ML estimates for known or invented materials:

Formula	Space group	Method	Remark	Result
La2PdS5(301) surface	I4/mmm, No. 139	ML-r2SCAN+rVV10	-	work function Φ 4.9 eV
LiCa3AuO5	Fm-3m	ML-r2SCAN0	without LO-TO splitting	highest Γ-point phonon frequency 607 cm^-1